These calculated values have been blurred a little, so none is exact.

For reference, the approximate r2SCAN double donor level (2+/1+) above E_v for Y on Al's site next to Y on Al's site in alpha-Al2O3 (R-3c) is about -0.32 eV.
This section concerns a Si–vacancy defect pair (Si(Sc)–V(O)) in cubic Sc₂O₃ (Ia3̄), whose transition level (1+/1-) below E_c in approximate HSE06 is 0.89 eV.
In the case of Pm-3m Ni3Si(100) on R-3m NaN3(01-12) (remark: this method failed a lab check: work of separation), the interface separation energy from approximate r²SCAN+rVV10 is about 0.84 J/m².
With approximate r²SCAN (VASP, unrelaxed, k points: 2), the electron Schottky barrier shift Δφ_Bn for As for Si in plane 1 (site 2, with 2 Mo and 3 Si as neighbours) at a contact of amorphous Mo0.33Si0.67 on Si, sample 1 is -0.09 eV.
